Estimated by a model fitted to DFT

Crystal & Space group & Case & Functional & Remark & Energy of the -6/-8 transition above the valence band top [eV] \\
\hline
HfO2 & Pca21 & Cd on Hf's site next to W on Hf's site & estimated HSE06 & shallow levels aren't counted & 5.96 \\